These calculated values have been blurred a little, so none is exact

compound & symmetry & case & functional & remark & result \\
\hline
cuprite (Cu2O) & - & Mg on Cu's site next to N on O's site & approximate HSE06 & Mg_Cu–N_O(+1) has rearranged away from the named sites & binding energy for Mg_Cu(+1) + N_O(0) → Mg_Cu–N_O(+1) 0.74 eV \\
bixbyite In2O3 & - & nearest-neighbor pair of Ti in place of one In atom and N in place of one O atom & approximate HSE06 & - & binding energy (positive if they attract) (N_O(+1) + Ti_In(+1) → N_O–Ti_In(+2)) 0.47 eV \\
wurtzite ZnO & - & complex of silver in place of one zinc atom and nitrogen substituting for oxygen & approximate HSE06 & the host may rearrange around N_O(+3) & fixed-charge binding energy (q = +3) 1.59 eV \\
zinc-blende GaAs & F-43m & one H atom in an interstitial position with Mg substituting for Ga as its nearest neighbour & approximate HSE06 & - & energy released by the reaction Mg_Ga(-1) + H_i(-1) → Mg_Ga–H_i(-2) 0.02 eV \\
rutile GeO2 & - & V_O-H_i pair & approximate HSE06 & - & binding energy evaluated at the valence band's top -0.53 eV \\
2H-MoS2 & P63/mmc & vacancy on the molybdenum site next to the sulfur vacancy & approximate HSE06 & v_Mo–v_S(-3) may not be converged & stabilization energy of the pair in v_Mo(-2) + v_S(-1) → v_Mo–v_S(-3) 1.73 eV \\
zinc-blende CdTe & - & Ga at a site normally held by Cd adjacent to one Cl atom in place of a host Te atom & approximate HSE06 & - & stabilization energy of the pair in Cl_Te(+1) + Ga_Cd(+1) + 2 e⁻ → Cl_Te–Ga_Cd(0) 0.56 eV \\
α-Al2O3 & - & La on Al's site next to a vacancy of Al & approximate HSE06 & La_Al–v_Al(0) can rearrange into a lower defect; the host may rearrange around La_Al–v_Al(0); La_Al–v_Al can rearrange into a lower defect; v_Al can rearrange into a lower defect & fixed-charge binding energy (q = 0) 2.23 eV \\
baddeleyite-type HfO2 & - & complex of a La atom occupying a Hf site and Mg replacing a Hf atom & approximate HSE06 & the host may rearrange around La_Hf–Mg_Hf(0) & complex binding energy, La_Hf(0) + Mg_Hf(0) → La_Hf–Mg_Hf(0) 1.06 eV \\
beta-Si3N4 & P63/m & Ti on Si's site next to interstitial H & approximate HSE06 & some electrons of Ti_Si–H_i(-3) may be the host's own & pair binding energy (Ti_Si(-2) + H_i(-1) → Ti_Si–H_i(-3)) -0.43 eV \\
monoclinic Ga2O3 & - & Al on Ga's site next to C on O's site & approximate HSE06 & Al_Ga–C_O(+2) has rearranged away from the named sites; the host may rearrange around Al_Ga–C_O(+2); the host may rearrange around C_O(+2) & binding energy (positive if they attract) (Al_Ga(0) + C_O(+2) → Al_Ga–C_O(+2)) -0.04 eV \\
wurtzite AlN & - & C occupying one N site with a single C atom replacing N as its nearest neighbour & approximate HSE06 & - & binding energy in the neutral charge state 0.38 eV \\
periclase (MgO) & - & 1NN complex of B substituting for Mg with the F_O substitutional defect & approximate HSE06 & B_Mg–F_O can rearrange into a lower defect & binding energy for B_Mg(+1) + F_O(+1) → B_Mg–F_O(+2) 0.72 eV \\
monoclinic ZrO2 & - & 1NN complex of C on the O sublattice with substitutional Mg on the Zr site & approximate HSE06 & - & pair binding energy at total charge -4 -1.34 eV \\
zinc-blende GaSb & F-43m & Ga on Sb's site next to Si on Sb's site & approximate HSE06 & Ga_Sb(0) may not be converged & complex binding energy for total charge -1 -0.15 eV \\
bixbyite Sc2O3 & - & Sc vacancy paired with a H atom at an interstitial site & approximate HSE06 & - & binding energy (positive if they attract) (v_Sc(-3) + H_i(-1) → v_Sc–H_i(-4)) -0.68 eV \\
4H-SiC & P63mc & complex of one Mg atom in place of a host Si atom and the C vacancy at nearest-neighbour separation & approximate HSE06 & - & binding energy for Mg_Si(-1) + v_C(+2) → Mg_Si–v_C(+1) 2.54 eV \\
crystalline InGaZnO4, with Ga and Zn ordered in rows & - & Mg replacing a Zn atom next to N substituting for O & approximate HSE06 & - & binding energy for all-neutral constituents -0.14 eV \\
diamond & - & complex of a single Si atom replacing C and the As-on-C substitution at nearest-neighbour separation & approximate HSE06 & - & binding energy (positive if they attract) (between neutral defects) -2.16 eV \\
α-SnO & P4/nmm & complex of a vacant O site and a vacant Sn site & approximate HSE06 & - & binding energy (positive if they attract) (v_O(+2) + v_Sn(-2) → v_O–v_Sn(0)) 1.49 eV \\
HfZrO4 & Pc & nearest-neighbour configuration of a single Sc atom replacing Hf and the Si-on-Hf substitution, an ordered alloy & approximate HSE06 & - & binding energy (positive if they attract) (Sc_Hf(-1) + Si_Hf(0) → Sc_Hf–Si_Hf(-1)) 0.39 eV \\
wurtzite GaN & - & substitutional Al on the Ga sublattice next to a Be atom at an interstitial site & approximate HSE06 & - & equilibrium binding energy at the valence band's top -0.21 eV \\
diamond cubic Si & Fd-3m & In at a site normally held by Si paired with the B_Si substitutional defect at nearest-neighbour distance & approximate HSE06 & - & fixed-charge binding energy for B_Si(-1) + In_Si(0) + h⁺ → B_Si–In_Si(0) 0.09 eV \\
diamond-cubic Ge & Fd-3m & interstitial F next to interstitial H & approximate HSE06 & - & neutral complex dissociation energy 1.45 eV \\
zinc-blende GaP & F-43m & 1NN complex of O substituting for P with O at a site normally held by P & approximate HSE06 & - & binding energy evaluated at the conduction band's bottom 0.36 eV \\
zinc-blende InP & - & complex of C substituting for P and the Mg-on-In substitution at nearest-neighbour separation & approximate HSE06 & - & binding energy (positive if they attract) (C_P(-1) + Mg_In(-1) → C_P–Mg_In(-2)) -0.49 eV \\
cubic BAs & F-43m & extra, interstitial H atom paired with a H atom at an interstitial site & approximate HSE06 & - & pair binding energy for a Fermi level at the valence band's top 0.82 eV \\
α-quartz SiO2 & - & nearest-neighbor pair of a vacant O site and F at an O site & approximate HSE06 & F_O–v_O(+3) may not be converged & stabilization energy of the pair in F_O(+1) + v_O(+2) → F_O–v_O(+3) -0.84 eV \\
rutile SnO2 & - & nearest-neighbor pair of a Sb atom occupying a Sn site and Al at a Sn site & approximate HSE06 & - & stabilization energy of the pair in Al_Sn(-1) + Sb_Sn(+1) → Al_Sn–Sb_Sn(0) 0.35 eV \\
zinc-blende ZnSe & F-43m & In on Zn's site next to N on Se's site & approximate HSE06 & - & complex binding energy with E_F at mid-gap 0.98 eV \\